crystal & symmetry & system & theory & remark & result \\
\hline
BeP$_{2}$ & No. 88 & phosphorus antisite on the beryllium site & ML-DD-RSH-CAM & further charges may be stable & (+/0) thermodynamic transition level above the valence band edge 1.4 eV \\
Ac4La6Si2Ge3O25 & P4/mmm & neutral O vacancy, O-rich & ML-DFT (r2SCAN) & - & E$_{form}$ 3.8 eV \\
Pnma PrScO$_{3}$(100) covered by P$\bar{3}$m1 NiTe$_{2}$(0001) & - & - & ML-r2SCAN+rVV10 & this method failed a lab check & ideal work of separation 0.4 J/m² \\
CoAl electrode on HfSiO$_{4}$ & - & - & ML-DFT (r2SCAN) & a learned potential made the glass; this method failed a lab check & effective workfunction Φ$_{eff}$ 4.1 eV \\